Rough figures, taken from calculations and perturbed at random.

Approximate HSE06 hybrid DFT puts the transition level above valence band (0/-1) for a vacancy of O next to a vacancy of O in wurtzite BeO (P63mc) at 7.20 eV.
The approximate PBE0 value of the transition level above valence band (-1/-2) for a Si_Hf-Va_O pair in ferroelectric orthorhombic HfO2 is 5.65 eV.
Approximate r2SCAN meta-GGA puts the transition level above valence band (+1/0) for a Sn_Si-H_i pair in quartz (SiO2) (No. 154) at 3.42 eV.
The short answer is that the approximate r2SCAN meta-GGA transition level above valence band (+4/+2) for a N_O-Y_Hf pair in polar orthorhombic HfO2 (No. 29) (remark: N_O–Y_Hf(+4) has rearranged away from the named sites; N_O–Y_Hf(+4) may not be converged) is about 0.5 eV.
Within the approximate r2SCAN meta-GGA approximation, the transition level above valence band (-2/-3) for a F_O-Zr_Al pair in sapphire (Al2O3) (remark: some electrons of F_O–Zr_Al(-3) may be the host's own) takes the value about 6.91 eV.
The approximate HSE06 hybrid DFT transition level above valence band (+1/-1) for N on O's site next to Ti on Hf's site in HfO2 (Pca21) is 2.27 eV.
The value we adopt for the approximate r2SCAN meta-GGA transition level above valence band (+3/+1) of a La_Zr-N_O pair in zircon (ZrSiO4) (remark: La_Zr–N_O(+3) may not be converged; the host may rearrange around La_Zr–N_O(+3)) is about 0.42 eV.
For a Be_Ga-Ca_Ga pair in β-Ga2O3, we find the approximate r2SCAN meta-GGA transition level above valence band (-1/-2) to be 1.5 eV.
For O on P's site next to a vacancy of Ga in zinc-blende GaP (F-43m), the approximate HSE06 hybrid DFT transition level above valence band (0/-1) is about 0.22 eV.
With approximate PBE0, the transition level above valence band (+2/+1) for Ti on Hf's site next to interstitial H in HfZrO4 (Pc, an ordered alloy) is about 0.85 eV.
Note on a Ca_Al-Zn_Al pair in alpha-Al2O3 (remark: the host may rearrange around Ca_Al–Zn_Al(+2); the host may rearrange around Ca_Al–Zn_Al(+1)): transition level above valence band (+2/+1) with approximate HSE06 hybrid DFT is 0.40 eV.
If approximate r2SCAN meta-GGA is used for a Be_B-Va_N pair in BN (No. 216), the resulting transition level above valence band (0/-1) is about 4.25 eV.
Property: transition level above valence band (+1/0); system: Sr on Hf's site next to Zr on Hf's site in HfO2 (Pca21) (remark: the host may rearrange around Sr_Hf–Zr_Hf(+1)); approximate HSE06 hybrid DFT value: about 0.51 eV.
For a Hf_Ge-N_O pair in hexagonal GeO2, approximate HSE06 hybrid DFT gives the transition level above valence band (0/-1) as about 3.72 eV.
This section concerns an Al_Zr-Y_Hf pair in ordered Hf0.5Zr0.5O2 (No. 7, atomically ordered alloy) (remark: the host may rearrange around Al_Zr–Y_Hf(+1)), whose transition level above valence band (+1/0) in approximate PBE0 is about 0.78 eV.
What does approximate r2SCAN meta-GGA give for the transition level above valence band (+1/0) of a Be_Al-Si_Al pair in w-AlN? about 0.51 eV.
The approximate HSE06 hybrid DFT functional places the transition level above valence band (0/-1) for C on O's site next to Fe on Ga's site in beta-Ga2O3 (C2/m) at 3.2 eV.
The predicted transition level above valence band (+1/-1) for F on Te's site next to a vacancy of Cd in zinc-blende CdTe (F-43m), using approximate r2SCAN meta-GGA, is about -0.1 eV.
